Machine-learning estimates, not calculations

Calculations on a complex of Be on the Ga site and Zr replacing an In atom in crystalline InGaZnO4, with Ga and Zn ordered in rows with ML-HSE06 yield a binding energy for all-neutral constituents of 2.6 eV.
Calculations on C on O's site next to Mg on Al's site in rhombohedral LaAlO3 with estimated HSE06 yield a binding energy of the pair in charge state -2 of -0.33 eV.